Values estimated by a neural network (not calculations):

| Crystal | Space group | System | Theory | Remark | Result |
|---|---|---|---|---|---|
| Sr2SnS4 | Ama2 | (010) surface | ML-r2SCAN+rVV10 | - | surface energy 0.60 J/m² |
| Na16Ba6N | Im-3m | neutral N vacancy, N-rich | ML-DFT-r2SCAN | - | formation energy 1.59 eV |
| NiV2 | P-3m1 | - | ML-DFT-r2SCAN | - | phonon-limited resistivity at 300 K 44.3 μΩ cm |
| Nd2OS2 | P2_1/c | - | ML-DFT-r2SCAN | - | electronic permittivity by r2SCAN 5.90 |
| In5Fe2Y4 | P2/m | - | ML-DFT-r2SCAN | - | shear modulus 32.9 GPa |
| Si0.58P0.33Al0.09O2.12 glass | - | - | ML-r2SCAN+rVV10 | a learned potential made the glass | Young's modulus 61 GPa |
| Ti10Sn3As3 | P-62m | (10-10) surface | ML-DFT-r2SCAN | - | work function 4.41 eV |
| Ta2La3N5S2 | I4/mmm | - | ML-DFT-r2SCAN | - | static dielectric constant 89 |
| SiH glass (atomic ratio Si:H = 58:42, ρ = 1.919 g/cm³) | - | - | ML-DFT-r2SCAN | a learned potential made the glass | static dielectric constant 10.2 |
| Ag7Ru13Ti8 | R3m | neutral titanium vacancy (V_Ti), Ti-rich conditions | ML-DFT-r2SCAN | - | formation energy 2.95 eV |
| CsO2H2F | P-421m | - | ML-DFT-r2SCAN | - | predicted band gap 5.07 eV |
| TiGa4 | Im-3m | (110) surface | ML-DFT-r2SCAN | - | surface energy 1.09 J/m² |
| Nb0.55Zr0.37Si0.08O2.27 glass | - | - | ML-r2SCAN+rVV10 | a learned potential made the glass | formation energy -3.13 eV/atom |
| Y2Hf2ZrC2N3 | I4/mmm | - | ML-DFT-r2SCAN | - | shear modulus 171 GPa |
| 1L SnS in contact with Y(10-10) | - | - | ML-r2SCAN+rVV10 with HSE06 band edges | this method failed a lab check | electron barrier 0.84 eV |
| Cr2H8S5Hg2N | P213 | - | ML-r2SCAN+rVV10 | - | hole mass 6.9 m_e |